Machine-learning estimates, not calculations

Compound, Method, Remark, Result
orthorhombic ScAlN2(010) [wurtzite (10-10)]/trigonal AlPO4(0001) junction, ML-r²SCAN+rVV10, -, work per unit area to separate the interface into two free surfaces 2.4 J/m^2
cubic YIr2(110)/cubic ScB12(110) junction, ML-r²SCAN+rVV10, -, work per unit area to separate the interface into two free surfaces 5 J/m^2
trigonal Er2O2Se(0001)/orthorhombic BaPdS2(110) junction, ML-r²SCAN+rVV10, -, work per unit area to separate the interface into two free surfaces 0.4 J/m^2
orthorhombic LiC(112)/cubic Cs2PtCl6(110) junction, ML-r²SCAN+rVV10, -, work per unit area to separate the interface into two free surfaces 0.3 J/m^2
bixbyite-type Pr2O3(100)/cubic BaTe(100) junction, ML-r²SCAN+rVV10, -, work per unit area to separate the interface into two free surfaces 0.8 J/m^2
tetragonal TaMoN(001)/tetragonal Mo2N(101) junction, ML-r²SCAN+rVV10, -, work per unit area to separate the interface into two free surfaces 3.2 J/m^2
orthorhombic Pt2Ge3(100)/CrB-type TaB(001) junction, ML-r²SCAN+rVV10, -, work per unit area to separate the interface into two free surfaces 3.8 J/m^2
hexagonal close-packed Os(0001)/monoclinic TaSb2(10-1) junction, ML-r²SCAN+rVV10, -, work per unit area to separate the interface into two free surfaces 2.5 J/m^2
4H SiC(0001)B/tetragonal Sr2ZnN2(110) junction, ML-r²SCAN+rVV10, -, work per unit area to separate the interface into two free surfaces 1.9 J/m^2
cubic GaAs(111)B/monoclinic PbTi3O7(001) junction, ML-r²SCAN+rVV10, -, work per unit area to separate the interface into two free surfaces 1.1 J/m^2
cubic K2Se(111)/trigonal AlPO4(0001) junction, ML-r²SCAN+rVV10, -, work per unit area to separate the interface into two free surfaces 1.4 J/m^2
L12 VRh3(100)/polar orthorhombic ZrO2(100) junction, ML-r²SCAN+rVV10, this method failed a lab check: work of separation, work per unit area to separate the interface into two free surfaces 2.8 J/m^2
Y(0001) deposited on rhombohedral trifluoride-structured AlF3(11−20), ML-r²SCAN+rVV10, this method failed a lab check: a work of adhesion's change between two substrates, reversible work per unit area to separate the interface into two free surfaces 1.1 J/m^2
P6/mmm HfB2(11-20) on Fm-3m ThN(100), ML-r²SCAN+rVV10, -, work per unit area to separate the interface into two free surfaces 3.1 J/m^2
cubic SrTl(100)/cubic RbMnF3(100) junction, ML-r²SCAN+rVV10, this method failed a lab check: work of separation, work per unit area to separate the interface into two free surfaces 1.7 J/m^2
Pm-3m SrMg(100) on P21/m Pt6Si5(001), ML-r²SCAN+rVV10, -, work per unit area to separate the interface into two free surfaces 3 J/m^2
cubic Laves phase YRh2(111)/cubic Li2S(111) junction, ML-r²SCAN+rVV10, this method failed a lab check: work of separation, work per unit area to separate the interface into two free surfaces 1.5 J/m^2
orthorhombic CoGe2(201)/orthorhombic Cs2S3(010) junction, ML-r²SCAN+rVV10, this method failed a lab check: work of separation, work per unit area to separate the interface into two free surfaces 0.4 J/m^2
hexagonal BaAg5(10-10)/orthorhombic Mg2SiO4(100) junction, ML-r²SCAN+rVV10, this method failed a lab check: work of separation, work per unit area to separate the interface into two free surfaces 1.5 J/m^2
cubic ScPt(111)/rhombohedral Sr2NI(0001) junction, ML-r²SCAN+rVV10, this method failed a lab check: work of separation, work per unit area to separate the interface into two free surfaces 0.5 J/m^2
tetragonal TiAlN2(001) [rock salt (100)]/cubic GeTe(100) junction, ML-r²SCAN+rVV10, this method failed a lab check: work of separation, work per unit area to separate the interface into two free surfaces 1.5 J/m^2
cubic YH2(110)/trigonal TiTe2(0001) junction, ML-r²SCAN+rVV10, -, work per unit area to separate the interface into two free surfaces 1.3 J/m^2
P63/mmc AuSn(0001) on F-43m SiC(100), ML-r²SCAN+rVV10, this method failed a lab check: work of separation, work per unit area to separate the interface into two free surfaces 3.6 J/m^2
tetragonal TaO2(101)/tetragonal Ta2Ni(211) junction, ML-r²SCAN+rVV10, -, work per unit area to separate the interface into two free surfaces 3.2 J/m^2